Estimates for ideal, clean interfaces

Compound  Theory  Remark  Work of separation (WoS) [J/m²]
P6_3/m Ti3Se4 (11-20) on Pnma Co2Si (101)  ML-predicted r2SCAN+rVV10  -  2.23
Fm-3m GdSb (100) on P6/mmm TiB2 (10-12)  ML-predicted r2SCAN+rVV10  -  2.46
P4_2/mnm MgF2 (101) on P2_1/m HfSe3 (001)  ML-predicted r2SCAN+rVV10  -  0.26
Fm-3m Cu (111) on R-3c Ni3C (10-14)  ML-predicted r2SCAN+rVV10  -  3.54
P6/mmm TaB2(10-11) on Fm-3m Pd(100)  ML-predicted r2SCAN+rVV10  -  3.88
Fd-3m LaPt2 (111) on P4_2/m La2Pd2O5 (110)  ML-predicted r2SCAN+rVV10  this method failed a lab check: work of separation  3.02
Cmce CoGe2(201) on P4/mmm FePt(001)  ML-predicted r2SCAN+rVV10  -  3.82
R-3m Y2C (0001) on P6_3/mmc RhTe (10-11)  ML-predicted r2SCAN+rVV10  -  2.84